# Properties predicted by machine learning for materials that may not exist (not calculations)

compound; symmetry; case; functional; remark; result
RbFeF4·2H2O; C2/c; -; ML-r²SCAN+U; without LO-TO splitting; highest phonon wavenumber at q = 0 (without LO–TO splitting) 3586 cm⁻¹
amorphous Ta0.9Sr0.1O1.71N0.43 on monolayer MoS2; -; -; ML-r²SCAN with hybrid band edges; "a learned potential made the glass; this method failed a lab check"; conduction band lineup (insulator measured from the semiconductor) 1.09 eV
Y6MnO2; P3m1; -; ML-r²SCAN+rVV10; -; B0 65 GPa
La3PtN4F; I4/mcm; (101) slab; ML-r²SCAN+rVV10; -; WF 3.26 eV
YScNiFe; F-43m; -; ML-r²SCAN; -; estimated band gap 0.00 eV
Ge7As22Te16Se55 glass (at.%); -; -; ML-HSE06; a learned potential made the glass; estimated bandgap energy with band tails omitted 1.98 eV
ZrO2–La2O3 glass (90.1 mol% ZrO2, 9.9 mol% La2O3); -; -; ML-r²SCAN+rVV10; a learned potential made the glass; dens. 5.66 g/cm³
MoN on a H-terminated diamond(111) substrate; -; -; ML-r²SCAN; -; interface energy -2.70 J/m²
Ag6Sn2Ge3PbSe4S8; C2/c; -; ML-r²SCAN; -; electronic part of the relative permittivity (εel) 8.7
monolayer SnO on Pt3Sn(111); -; -; ML-r²SCAN+rVV10; -; unrelaxed work of separation W_sep 1.92 J/m²
double-layer MnCl2; -; -; ML-r²SCAN+rVV10; this method failed a lab check; work of separation W_sep 0.188 J/m²
Rh(100)/1L GeS; -; -; ML-r²SCAN+rVV10 with HSE06 band edges; this method failed a lab check; Schottky barrier Φn 0.76 eV
AlP0.125Sb0.875/CdSe on InP(001); -; -; ML-HSE06+SOC; this method failed a lab check; valence band lineup (first layer measured from the second layer) 1.18 eV
AgPtF5; C2/c; -; ML-r²SCAN; -; shear modulus of elasticity 12.3 GPa
Mn2FeMoO6; R3; at 300 K; ML-r²SCAN; -; lattice thermal conductivity κl in the absence of isotopic disorder 4.7 W/(m·K)
(Y2O3)0.4(HfO2)0.519(Nb2O5)0.081 glass; -; -; ML-r²SCAN+rVV10; a learned potential made the glass; formation energy -3.72 eV atom⁻¹
stack with a mixed oxide of cerium (50%) and neodymium (50%) between amorphous SiO2 and amorphous HfO2; -; -; ML-r²SCAN; "a learned potential made the glass; this method failed a lab check; the HfO2 is largely crystalline"; threshold-voltage change (ΔVTH) -0.512 V
P; Cmce; dilute B solute on P's site; ML-r²SCAN+rVV10; -; solution energy relative to the elemental solute 0.88 eV
stack with a mixed oxide of boron (75%) and gadolinium (25%) between amorphous SiO2 and amorphous HfO2; -; -; ML-r²SCAN; "a learned potential made the glass; this method failed a lab check; the HfO2 is largely crystalline"; threshold-voltage change (ΔVTH) -0.263 V
Al(NH3)2Br3; C2/m; -; ML-r²SCAN+rVV10; -; effective mass of holes 2.04 m_e
P63/mmc Zr(10-11) on P4mm PbTiO3(100); -; -; ML-r²SCAN+rVV10; this method failed a lab check; W_sep 3.24 J/m²
a-SiO2 covered by Si3Ba; -; -; ML-r²SCAN; "a learned potential made the glass; this method failed a lab check"; metal gate effective work function 3.01 eV
Rh2GaSn; Fm-3m; -; ML-r²SCAN; -; shear modulus of elasticity 28.3 GPa
(SiO2)0.726(B2O3)0.172(La2O3)0.102 glass; -; -; ML-r²SCAN+rVV10; a learned potential made the glass; Young's modulus E 55 GPa